Machine-learning estimates, not calculations

Calculations on the interstitial Ti atom, q = +2 in BAs (zinc-blende) with surrogate HSE06 yield a migration barrier of 2.68 eV.
Calculations on a pair made of Sb at a substitutional site and vanadium in an interstitial position in diamond cubic Si with estimated HSE06 yield a complex binding energy for Sb_Si• + vanadiumᵢ× + e⁻ -> (Sb_Si–vanadiumᵢ)× (positive if bound) of 0.34 eV.
With ML-estimated HSE06, we obtain for Mn on Sn's site next to interstitial H in α-SnO a binding energy associated with Mn_Sn(0) + H_i(+1) → Mn_Sn–H_i(+1) of 0.27 eV.
With ML-HSE06, we obtain for the Ag_Ga-In_Ga pair in zinc-blende GaAs (remark: shallow levels aren't counted) a -1/-2 thermodynamic level (from VBM) of 0.59 eV.
Calculations on the F_i-Li_i complex in diamond-cubic Ge with ML-predicted HSE06 yield a binding energy, neutral complex from neutral partners of 1.3 eV.
With ML-HSE06, we obtain for B replacing an Al atom paired with substitutional Cl on the O sublattice in α-Al2O3 a binding energy associated with B_Al(+2) + Cl_O(+1) → B_Al–Cl_O(+3) of 0.55 eV.
With estimated HSE06, we obtain for the nearest-neighbour pair of the Fe-on-Al substitution and substitutional Hf on the Al site in wurtzite AlN (remark: shallow levels aren't counted) a 0/-1 ionization level above the VBM of 5.11 eV.
Calculations on the +2 state of the Ta interstitial in 3C-SiC with estimated HSE06 yield a rate-limiting migration barrier of 1.82 eV.
With surrogate HSE06, we obtain for a nearest-neighbor pair of a copper interstitial and fluorine replacing an oxygen atom in A-type La2O3 a binding energy (positive if they attract) (between neutral defects) of 1.12 eV.
Calculations on Al_i^-1 in Si2N2O [Cmc21] (orthorhombic) with estimated r2SCAN yield a migration energy of 1.43 eV.
Calculations on Te occupying one N site with the V_N defect as its nearest neighbour in wurtzite GaN [P63mc] with ML-HSE06 (remark: shallow levels aren't counted) yield a E(+1/0) − E_VBM of 2.49 eV.
With ML-estimated HSE06, we obtain for Sr replacing a Sc atom beside Al at a Sc site in bixbyite Sc2O3 a neutral complex dissociation energy of 0.77 eV.
Calculations on interstitial vanadium diffusion in rutile germanium dioxide (q=+2) with ML-estimated r2SCAN yield a migration barrier of 1.21 eV.
With ML-HSE06, we obtain for the first-neighbour pair formed by a single B atom replacing Ti and Br substituting for O in rutile TiO2 a binding energy (attraction positive) for B_Ti(-1) + Br_O(+1) → B_Ti–Br_O(0) of 0.98 eV.
With ML-estimated r2SCAN, we obtain for the +1 state of interstitial Cr in SiO2 [P3221] (α-quartz) a diffusion barrier of 0.33 eV.
Calculations on the nearest-neighbour configuration of a single S atom replacing O and an extra F atom between lattice sites in bixbyite In2O3 [Ia-3] with ML-estimated HSE06 (remark: shallow levels aren't counted) yield a thermodynamic charge transition level (+1/-1) from the valence band of 2.07 eV.
Calculations on I on the Te site paired with I on the Te site in zinc-blende CdTe with ML-HSE06 yield a neutral complex dissociation energy of -0.21 eV.
With estimated r2SCAN, we obtain for Cu(Al) diffusing via V(Al) in charge state -5 in zinc-blende AlAs a hopping barrier for long-range diffusion of 1.73 eV.
With ML-estimated HSE06, we obtain for aluminum on the magnesium site paired with substitutional yttrium on the magnesium sublattice in rock-salt MgO (remark: shallow levels aren't counted) a thermodynamic +1/0 level above the valence band of 6.18 eV.
Calculations on In occupying one Zr site next to one Sn atom in place of a host Zr atom in monoclinic ZrO2 with ML-estimated HSE06 yield a binding energy, neutral complex from neutral partners of 0.15 eV.
With ML-HSE06, we obtain for N in place of one O atom paired with Te at an O site in β-Ga2O3 a binding energy when E_F lies at mid-gap of 0.83 eV.
With ML-estimated r2SCAN, we obtain for Ge substituting Zn and migrating via a Zn vacancy [0] in ZnTe [F-43m] (zinc-blende) a kinetic barrier to long-range diffusion of 1.68 eV.
With ML-HSE06, we obtain for a Na atom at an interstitial site beside Ga on the Ce site in ceria (CeO2) [Fm-3m] (remark: shallow levels aren't counted) a position of the -1/-2 level above the VBM of 3.36 eV.
Calculations on Be on Ti moving with a neighbouring V_Ti in C54 TiSi2 with estimated r2SCAN yield an energy barrier for diffusion (excluding formation) of 3.28 eV.